Output of a DFT surrogate for known or invented materials (not calculations)

ML-r²SCAN with HSE06 band edges predicts that the Liᵢ defect in BaSrO₂ in P2₁/c (remark: further charges may be stable) has an ε(+/0) − E_v of 4.02 eV.